Estimated by a model fitted to DFT

Task: estimate the ML-r²SCAN+rVV10 result for Pm-3m FeCo(110) on Pnnm OsP2(101) (remark: this method failed a lab check: work of separation).
Answer: work of interfacial separation 3.43 J/m^2